Surrogate-model predictions

estimated r2SCAN+rVV10 run on orthorhombic MoO3(100) grown on rhombohedral SrCN2(01-12) finished: separation work = 0.53 J m-2